Estimated by a model fitted to DFT

Fm-3m Cs2ZrCl6(111) on P-3m1 CaO2H2(0001) was studied in ML-r2SCAN+rVV10, where its work of separation equals 0.3 J/m². Within ML-r2SCAN+rVV10, Mo(110) on a scheelite-structured SrMoO$_{4}$(112) substrate (remark: this method failed a lab check: a work of adhesion's change between two substrates) is found to have a work of separation of 1.3 J/m². the tetragonal ZrSiS(001)/rhombohedral IrF$_{3}$(10-14) interface was studied in ML-r2SCAN+rVV10 (remark: this method failed a lab check: work of separation), where its work of separation equals 1.5 J/m². Within ML-r2SCAN+rVV10, the PbFCl-type LaSF(101)/cubic BaSnO$_{3}$(100) interface is found to have a work of separation of 1.5 J/m².